Task: estimate the ML-r²SCAN+rVV10 result for a Cmc2$_{1}$ ZrGeTe$_{4}$(010)/R$\bar{3}$m KSmS$_{2}$(10$\bar{1}$4) junction (remark: this method failed a lab check).
Answer: interface separation energy 0.29 J/m^2